MgSn4 in I4/m
functional: ML-r2SCAN meta-GGA
reflectance (633 nm): 82.8 %

LaRh₄Mg₅ in P4/mmm, tetragonal
functional: ML-r2SCAN meta-GGA
reflectance (633 nm): 63.1 %

LaZn₂GaSi in P4/nmm, tetragonal
functional: ML-r2SCAN meta-GGA
reflectance (633 nm): 55.3 %

Y₈SiTe₃S₃ in R3̄m, rhombohedral
functional: ML-r2SCAN+rVV10
reflectance (633 nm): 39.1 %

CaRhIrHf in R3m, rhombohedral
functional: ML-r2SCAN meta-GGA
reflectance (633 nm): 56.1 %

Sr6Al3GaPd15O3 in Cm
functional: ML-r2SCAN meta-GGA
reflectance (633 nm): 51.7 %

ZrNb2Ti in P4/mmm
functional: ML-r2SCAN meta-GGA
reflectance (633 nm): 60.6 %

YRh6In5 in Cmmm
functional: ML-r2SCAN meta-GGA
reflectance (633 nm): 49.5 %

La₂Hf₃SnGe₄ in P4̄m2, tetragonal
functional: ML-r2SCAN meta-GGA
reflectance (633 nm): 51.0 %

Ba2Ag3P4 in Ibam
functional: ML-r2SCAN meta-GGA
reflectance (633 nm): 31.9 %

YbPoP₈Ru₆ in P3̄m1, trigonal
functional: ML-r2SCAN+rVV10
reflectance (633 nm): 45.8 %

La4MnO3 in Cmmm
functional: ML-r2SCAN meta-GGA
reflectance (633 nm): 51.9 %

Pt3Ag2Te2 in Cm
functional: ML-r2SCAN meta-GGA
reflectance (633 nm): 52.2 %

Ti₂Au₂C in P3̄m1, trigonal
functional: ML-r2SCAN meta-GGA
reflectance (633 nm): 54.0 %

Cu2RhSn in P4/mmm
functional: ML-r2SCAN meta-GGA
reflectance (633 nm): 51.7 %

Pb2CoB in P63/mmc
functional: ML-r2SCAN meta-GGA
reflectance (633 nm): 58.4 %